Machine-learning estimates, not calculations

When Pbcn V2C(010) on P4/mmm TaRu(101) is calculated with ML-estimated r2SCAN+rVV10, the W_sep is 4.6 J/m².
When a film of hexagonal YSF(0001) on rhombohedral RbSmO2(10-14) is calculated with ML-estimated r2SCAN+rVV10, the W_sep is 1.1 J/m².
When a film of cubic HfW2(111) on cubic Ir2P(111) is calculated with ML-estimated r2SCAN+rVV10, the W_sep is 5.1 J/m².
We ran ML-estimated r2SCAN+rVV10 on TiAl(101) deposited on YB-terminated YB2(11−21) (aluminium diboride structure) (remark: this method has passed no lab check, and failed one on pairs that react) and found that its W_sep is 3.2 J/m².
We ran ML-estimated r2SCAN+rVV10 on a film of cubic Na(100) on orthorhombic SiSe2(010) (remark: this method failed a lab check: work of separation) and found that its W_sep is 1.3 J/m².
We ran ML-estimated r2SCAN+rVV10 on a film of orthorhombic ZrPtGe(001) on cubic AuZn(111) and found that its W_sep is 2.6 J/m².
When P63mc BeO(10-10) on Fm-3m BaSe(100) is calculated with ML-estimated r2SCAN+rVV10, the W_sep is 0.5 J/m².
When a film of orthorhombic NiB(111) on orthorhombic TaNi3(010) is calculated with ML-estimated r2SCAN+rVV10, the W_sep is 4.5 J/m².
When a film of cubic Pd13Te3(111) on hexagonal Er(0001) is calculated with ML-estimated r2SCAN+rVV10, the W_sep is 4.3 J/m².
When a film of cubic HfO2(111) on cubic SrSe(100) is calculated with ML-estimated r2SCAN+rVV10, the W_sep is 0.6 J/m².
We ran ML-estimated r2SCAN+rVV10 on a film of orthorhombic CoGe2(111) on cubic BeTe(110) (remark: this method failed a lab check: work of separation) and found that its W_sep is 0.7 J/m².
When a film of tetragonal ZnGeP2(100) on cubic LiBr(100) is calculated with ML-estimated r2SCAN+rVV10, the W_sep is 0.3 J/m².
We ran ML-estimated r2SCAN+rVV10 on a film of hexagonal SrAg5(0001) on rhombohedral SnSb2Te4(0001) (remark: this method failed a lab check: work of separation) and found that its W_sep is 1 J/m².
When C2/c Cu6Sn5(110) on Cmcm TiSi2(010) is calculated with ML-estimated r2SCAN+rVV10, the W_sep is 2.5 J/m².
We ran ML-estimated r2SCAN+rVV10 on a film of cubic Pd16S7(110) on cubic CoAl(110) and found that its W_sep is 3.1 J/m².
When a film of cubic SrHg(111) on orthorhombic RuAl2(001) is calculated with ML-estimated r2SCAN+rVV10 (remark: this method failed a lab check: work of separation), the W_sep is 1.9 J/m².
When a film of tetragonal TaP(103) on cubic Rh(111) is calculated with ML-estimated r2SCAN+rVV10, the W_sep is 4.3 J/m².
When a film of orthorhombic NiSi(001) on monoclinic TiO(20-1) is calculated with ML-estimated r2SCAN+rVV10, the W_sep is 2.6 J/m².
We ran ML-estimated r2SCAN+rVV10 on a film of cubic Pt(111) on tetragonal Ba4Sb2O(001) (remark: this method failed a lab check: work of separation) and found that its W_sep is 1.8 J/m².
We ran ML-estimated r2SCAN+rVV10 on a film of cubic TaC(100) on hexagonal Li3As(0001) (remark: this method failed a lab check: work of separation) and found that its W_sep is 0.9 J/m².
We ran ML-estimated r2SCAN+rVV10 on Fm-3m YSe(100) on Pnnm FeAs2(101) (remark: this method failed a lab check: work of separation) and found that its W_sep is 2 J/m².
When a film of cubic Pd(100) on tetragonal Cu2ZnGeSe4(101) is calculated with ML-estimated r2SCAN+rVV10 (remark: this method failed a lab check: work of separation), the W_sep is 2.5 J/m².
We ran ML-estimated r2SCAN+rVV10 on a film of cubic FeRh(110) on cubic CdS(110) (remark: this method failed a lab check: work of separation) and found that its W_sep is 1.6 J/m².
When a film of tetragonal NbIr(100) on hexagonal ZrTe(11-20) is calculated with ML-estimated r2SCAN+rVV10, the W_sep is 3.2 J/m².